# Predictions of a model fitted to DFT for materials that may not exist (not first-principles results)

I-42d CuAlSe2(101) on I-42d CuInS2(101)
functional: ML-r2SCAN+rVV10 with HSE06 band edges
valence band offset (CuAlSe$_2$ relative to CuInS$_2$): -0.1 eV

cubic Ta (111)/cubic InP (110)
functional: ML-r2SCAN+rVV10
remark: this method failed a lab check
work of separation W$_{sep}$: 3.3 J/m²

InAs/Zn$_{0.375}$Cd$_{0.625}$Se$_{0.9375}$Te$_{0.0625}$ heterojunction on a (110) InP substrate
functional: ML-HSE06+SOC
remark: this method failed a lab check
valence band offset (InAs relative to Zn$_{0.375}$Cd$_{0.625}$Se$_{0.9375}$Te$_{0.0625}$): 0.9 eV

largely disordered LuTi/HfO$_2$ interface, with 2 O/nm² at the interface
functional: ML-r²SCAN
remark: a learned potential made the glass
W$_{sep}$ (unrelaxed): 4.5 J/m²

Ti5Si3 [P63/mcm], neutral Ti vacancy, Ti-rich
functional: ML-r²SCAN
ΔE$_f$: 2.9 eV

LiRhPtSi [F-43m]
functional: ML-r²SCAN
ΔH$_f$: -0.8 eV atom⁻¹

Br solute in Mo at 500 K
functional: ML-r²SCAN
grain-boundary segregation free energy ΔG$_{seg}$: -1.8 eV

Ca$_9$La$_2$Mn$_{12}$O$_{36}$ (calcium lanthanum manganese oxide) [P3m1]
functional: ML-r²SCAN
estimated band gap: 1.3 eV

tetragonal Nb$_5$Ge$_3$ (101)/hexagonal CdS (10$\bar{1}$0)
functional: ML-r2SCAN+rVV10
remark: this method failed a lab check
work of separation W$_{sep}$: 1.8 J/m²

YTaO$_4$ ($\bar{1}$11) with a Pt (111) overlayer
functional: ML-r2SCAN+rVV10
remark: this method failed a lab check
work of separation W$_{sep}$: 1.1 J/m²

Bi$_4$Sb$_3$Ir$_3$Se$_3$S$_6$ [Pca2$_1$]
functional: ML-r²SCAN
estimated band gap: 0.9 eV

Ag-In-Bi compound Ag$_6$InBi [C2]
functional: ML-r²SCAN
Drude plasma frequency: 5.3 eV

monoclinic Bi$_2$Te$_2$O$_5$(TeO$_3$)$_2$, Bi$_\text{i}$, in the growth that favours it most
functional: ML-r2SCAN with HSE06 band edges
remark: further charges may be stable
defect formation energy with E$_F$ halfway between the VBM and CBM: 3.2 eV

monoclinic scandium protactinium sulfide ScPaS4 [C2/m, no. 12]
functional: ML-HSE06
estimated band gap: 2.4 eV

Nd$_4$Gd$_2$Cu$_3$O$_{12}$ (neodymium gadolinium copper oxide) [I4/mmm]
functional: ML-r2SCAN+U
hole effective mass: 0.7 m0

Td-MoTe$_2$ contact to 1L Sb$_2$Te$_3$
functional: ML-r2SCAN+rVV10
W$_{ad}$ (unrelaxed): 0.3 J/m²